Learned estimates of DFT results (not simulated directly)

Crystal	Theory	Valence offset (film less substrate) [eV]
cubic YPtSb (110) on cubic GaP (110)	ML-r2SCAN+rVV10 with HSE06 band edges	1.14
hexagonal AgAlO₂ (101̄0) on cubic C (111)	ML-r2SCAN+rVV10 with HSE06 band edges	-0.23
cubic BaS (100) on rhombohedral TlBiS₂ (0001)	ML-r2SCAN+rVV10 with HSE06 band edges	-1.03
orthorhombic Ge₂ON₂ (100) on orthorhombic MgSiN₂ (100)	ML-r2SCAN+rVV10 with HSE06 band edges	-0.76